Estimates from a network trained on simulations for known or invented materials:

KNa3SrI6 (P21/c) by ML-r2SCAN+rVV10 => width of the widest forbidden frequency range between phonon bands 3 1/cm
Hf6Ni2Ir3W4 (R3m) by ML-r2SCAN => width of the widest forbidden frequency range between phonon bands 0 1/cm
Ga6Hg3Te9SeS2 (P1) by ML-r2SCAN+rVV10 => width of the widest forbidden frequency range between phonon bands 57 1/cm
Pb3Te2Br2 (R-3m) by ML-r2SCAN+rVV10 => width of the widest forbidden frequency range between phonon bands 0 1/cm
Li3RhH4 (Cmcm) by ML-r2SCAN => width of the widest forbidden frequency range between phonon bands 614 1/cm
Al6Sb3Te4 (P63/mmc) by ML-r2SCAN+rVV10 => width of the widest forbidden frequency range between phonon bands 66 1/cm
Lu2CuAs2O (C2/m) by ML-r2SCAN => width of the widest forbidden frequency range between phonon bands 62 1/cm
Mg2SnPdF12 (Cmc21) by ML-r2SCAN+U => width of the widest forbidden frequency range between phonon bands 46 1/cm
RbSr4(LaO3)3 (Ama2) by ML-r2SCAN => width of the widest forbidden frequency range between phonon bands 13 1/cm
CdSnSbP (Cc) by ML-r2SCAN+rVV10 => width of the widest forbidden frequency range between phonon bands 72 1/cm
RbBaSnNbO6 (F-43m) by ML-r2SCAN => width of the widest forbidden frequency range between phonon bands 117 1/cm
FeCu6HgSe8 (P-43m) by ML-r2SCAN => width of the widest forbidden frequency range between phonon bands 26 1/cm
LiDyTe2 (R-3m) by ML-r2SCAN => width of the widest forbidden frequency range between phonon bands 10 1/cm
YAsP4 (P21/m) by ML-r2SCAN => width of the widest forbidden frequency range between phonon bands 56 1/cm
V3Fe3Ag5P2Se2S12 (P4mm) by ML-r2SCAN => width of the widest forbidden frequency range between phonon bands 68 1/cm
CsRb3Ra12Sr4B12O36 (Ama2) by ML-r2SCAN => width of the widest forbidden frequency range between phonon bands 257 1/cm
MgAl15CoSnMo3 (R-3) by ML-r2SCAN => width of the widest forbidden frequency range between phonon bands 7 1/cm
Ca2BeGeBi2O8 (R3) by ML-r2SCAN => width of the widest forbidden frequency range between phonon bands 65 1/cm
ZnCr3O7 (R-3) by ML-r2SCAN+U => width of the widest forbidden frequency range between phonon bands 10 1/cm
RbPrO2 (R-3m) by ML-r2SCAN => width of the widest forbidden frequency range between phonon bands 21 1/cm
yttrium thiophosphate (YPS4) (P-1) by ML-r2SCAN+rVV10 => width of the widest forbidden frequency range between phonon bands 110 1/cm
tantalum(V) fluoride (TaF5) (P212121) by ML-r2SCAN+rVV10 => width of the widest forbidden frequency range between phonon bands 112 1/cm
SrIn2Si2 (R-3m) by ML-r2SCAN+rVV10 => width of the widest forbidden frequency range between phonon bands 58 1/cm
AgMgGaSe3 (P-3) by ML-r2SCAN+rVV10 => width of the widest forbidden frequency range between phonon bands 19 1/cm